compound  space group  case  theory  remark  result
K2Mg2AsP  P4mm  Ca on K's site, in the growth that favours it most  ML-r2SCAN+rVV10 with HSE06 band edges  further charges may be stable  formation energy for E_F in the middle of the band gap 0.23 eV
melt-quenched amorphous Sb46Ge36As18  -  -  ML-r2SCAN+D3  a learned potential made the glass  estimated electronic gap not counting tail states 1.08 eV
intermetallic MnPdHg  No. 107  -  ML-r2SCAN  -  plasma frequency 6.13 eV
cubic zirconium nitride (100)/orthorhombic zirconium pentatelluride (010) interface, coincidence cell 2  -  -  ML-r2SCAN+rVV10  this method failed a lab check  interfacial work of separation 1.08 J/m²
K4InCl5 (potassium indium chloride)  No. 12  -  ML-r2SCAN+rVV10  -  hole effective mass m_h* 5.6 m0
Cs2CaNb2O7 (cesium calcium niobium oxide)  No. 42  (100) facet  ML-r2SCAN  -  ionization potential 2.96 eV
SrPr2NiO5  P1  (010) surface, from the bulk band edges  ML-r2SCAN+U  4f levels left out  ionization potential 5.03 eV
bismuth on top of InGaAs2(001)  -  -  ML-r2SCAN  -  interfacial energy 0.55 J/m²